Estimated by a model fitted to DFT

4H-SiC (space group P63mc), complex of the Zn_Si substitutional defect and a single Ti atom replacing Si at nearest-neighbour separation; ML-estimated HSE06; binding energy (positive if they attract) (Ti_Si(0) + Zn_Si(0) → Ti_Si–Zn_Si(0)) 0.13 eV
β-Ga2O3 (space group C2/m), Ca on Ga's site next to Si on O's site; estimated HSE06 (remark: shallow levels aren't counted); location of ε(+3/+1) above the valence band edge 2.51 eV
alpha-Al2O3, Li at an interstitial site adjacent to substitutional Hf on the Al site; surrogate HSE06 (remark: shallow levels aren't counted); E(+1/0) − E_VBM 6.17 eV
monoclinic HfO2, Zr replacing a Hf atom beside B in place of one Hf atom; estimated HSE06; binding energy for B_Hf(+2) + Zr_Hf(0) → B_Hf–Zr_Hf(+2) 0.08 eV
c-Si, Co atom at an interstitial site next to a F atom at an interstitial site; surrogate HSE06; reaction energy gain for Co_i(+1) + F_i(-1) → Co_i–F_i(0) 0.95 eV
monoclinic ZrO2, Sn_Zr-Y_Zr complex; estimated HSE06; binding energy with pair and constituents neutral 0.29 eV